Surrogate-model predictions

wurtzite GaN, vacancy of N next to interstitial Mn
functional: surrogate HSE06
neutral-state association energy: 2.13 eV

polar orthorhombic HfO2, Y at a site normally held by Hf adjacent to Nb on the Hf sublattice
functional: ML-HSE06
binding energy (positive if they attract) (Nb_Hf(-3) + Y_Hf(-1) → Nb_Hf–Y_Hf(-4)): -0.26 eV